Estimated by a model fitted to DFT

ML-r²SCAN+rVV10 predicts that Fm-3m Co2MnSi(110) on Cmcm LaRh(010) has a work per unit area to separate the interface into two free surfaces of 2.53 J m-2. ML-r²SCAN+rVV10 gives Pnma YScO$_3$(100) with a P4$_2$/mnm RuO$_2$(100) overlayer (remark: this method failed a lab check: work of separation) a work per unit area to separate the interface into two free surfaces of 2.09 J m-2. ML-r²SCAN+rVV10 gives I$\bar{4}$2d CdSnAs$_2$(110) with a Fm$\bar{3}$m HfO$_2$(110) overlayer a work per unit area to separate the interface into two free surfaces of 0.9 J m-2. ML-r²SCAN+rVV10 predicts that Ibam SiS$_2$(100) with a P$\bar{3}$m1 ThCu$_2$P$_2$(0001) overlayer has a work per unit area to separate the interface into two free surfaces of 0.27 J m-2.